Surrogate-model predictions

According to ML-estimated HSE06, B on Hf's site next to Mg on Hf's site in baddeleyite-type HfO2 (remark: shallow levels aren't counted) has a +1/0 level relative to the VBM of 0.77 eV.